MgInF5 (C2/c)
functional: ML-r²SCAN+U
net magnetization: 0.000 Bohr magnetons per atom

Nd-Co-Pd compound Nd3Co2Pd (P21/c, #14)
functional: ML-r²SCAN+rVV10
remark: 4f moments left out
net magnetization: 0.001 Bohr magnetons per atom

PtPd4HgCd (Cmmm)
functional: ML-DFT (LDA)
net magnetization: 0.000 Bohr magnetons per atom

Li-Sc-Au compound LiSc2Au3 (P-3m1, #164)
functional: ML-DFT (r2SCAN)
net magnetization: 0.000 Bohr magnetons per atom

Co2Cu (Cmcm)
functional: ML-DFT (r2SCAN)
net magnetization: 1.215 Bohr magnetons per atom

Ca14Al14O39 (calcium aluminum oxide) (P1, #1)
functional: ML-r²SCAN+U
net magnetization: 0.001 Bohr magnetons per atom

Tm3Lu13O24 (C2)
functional: ML-DFT (r2SCAN)
remark: 4f moments left out
net magnetization: 0.001 Bohr magnetons per atom

Dy2Ir3Al (R-3m)
functional: ML-DFT (r2SCAN)
remark: 4f moments left out
net magnetization: 0.000 Bohr magnetons per atom

Ti-W-Ga compound TiW5Ga2 (P-4m2, #115)
functional: ML-DFT (r2SCAN)
net magnetization: 0.000 Bohr magnetons per atom

Cs-Au-Y compound Cs2Au3Y3 (R-3m, #166)
functional: ML-DFT (r2SCAN)
net magnetization: 0.002 Bohr magnetons per atom

Pa5NiSb3 (protactinium nickel antimonide) (Pmmm, #47)
functional: ML-DFT (r2SCAN)
net magnetization: 0.001 Bohr magnetons per atom

Cd(IO3)2 (P21)
functional: ML-r²SCAN+rVV10
net magnetization: 0.000 Bohr magnetons per atom